1. Ba0.5Pb0.5SnO3/Sr0.5Pb0.5Hf0.25Ti0.75O3, pseudomorphic on KTaO3(001): an ML model of a dielectric-dependent hybrid+SOC (remark: this method failed a lab check) electron barrier from the first layer into the second 0.22 eV
2. AlSb/ZnSe, pseudomorphic on GaSb(001): ML-HSE06+SOC (remark: this method failed a lab check) electron barrier from the first layer into the second -0.89 eV
3. Fm-3m SrCl2(111) on P4/nmm ThOSe(001): ML-r2SCAN+rVV10 with HSE06 band edges valence offset (film less substrate) -2.27 eV
4. GaAgSeS (space group Cc), Ga on S's site: ML-r2SCAN with HSE06 band edges (remark: further charges may be stable) transition level above valence band (0/-1) 1.36 eV
5. calcium niobium oxide (CaNb2O4) (space group No. 35), Br_{i} center: an ML model of the study of a defect (r2SCAN, against HSE06's band edges) (remark: further charges may be stable) defect's formation energy in mid-gap, under the growth that favours it 5.38 eV
6. bilayer TeO2: ML-r2SCAN+rVV10 (remark: this method failed a lab check) work of separation 0.448 J/m²
7. Li2Pb5O5·2H2O (space group No. 15): ML-r2SCAN and r2SCAN+rVV10 static dielectric constant 17.4
8. Li2Sm2Pd15 intermetallic (space group No. 166): ML-DFT-r2SCAN shear modulus 43.4 GPa
9. amorphous Al59Si25B16 oxynitride with 39% N: ML-r2SCAN+rVV10 (remark: a learned potential made the glass) formation energy -2.26 eV/atom
10. tantalum niobium oxide (Ta4Nb2O15) (space group No. 225): ML-r2SCAN+rVV10 electron effective mass 0.87 electron masses
11. cadmium nickel tungsten oxide (Cd2NiWO6) (space group No. 14): ML-DFT-HSE06 predicted band gap 3.65 eV
12. a-Bi-Ba-O (cation ratio Bi:Ba = 72:28): ML-r2SCAN with HSE06's shift (remark: a learned potential made the glass; this method failed a lab check) predicted Tauc gap 3.01 eV
13. NaCuTiS3 (space group Pnma), Ta on Ti's site: ML-r2SCAN with HSE06 band edges (remark: further charges may be stable) transition level above valence band (+1/0) 0.65 eV
14. K4Na3Hf2Br3O15 (space group No. 193): ML-DFT-r2SCAN electronic permittivity 2.79
15. GeSi7 (space group No. 215), Ga_{Ge} center, optimal growth conditions for forming the defect: ML-r2SCAN with HSE06 band edges (remark: further charges may be stable) formation energy with Fermi level in mid gap 0.51 eV
16. Co3Fe on amorphous SiO2: ML-DFT-r2SCAN (remark: a learned potential made the glass; this method failed a lab check) effective work function 4.21 eV
17. thallium magnesium neptunium sulfide (Tl2MgNpS4) (space group No. 10): ML-DFT-HSE06 predicted band gap 1.58 eV
18. Cs2AgI3 (space group Pnma): ML-DFT-HSE06 electronic permittivity 3.32
19. amorphous ZrO2 with a PbNb overlayer: ML-DFT-r2SCAN (remark: a learned potential made the glass; this method failed a lab check) effective work function 4.23 eV
20. YTe/CdZnTe2(110) interface: ML-r2SCAN with HSE06 band edges (remark: this method failed a lab check) electron barrier 0.38 eV
21. Re(10-10)/HfS2 monolayer contact: ML-r2SCAN+rVV10 unrelaxed work of separation 2.18 J/m²
22. In4Cu12Te9As4S9 (space group No. 5): ML-DFT-HSE06 predicted band gap 0.59 eV
23. Ca2PdPt3Pb2 intermetallic (space group No. 71): ML-DFT-r2SCAN predicted band gap 0.00 eV
24. InGaO3(10-12) [P6_3/mmc]/AlAs(110) [F-43m]: ML-r2SCAN+rVV10 with HSE06 band edges valence offset (film less substrate) -2.90 eV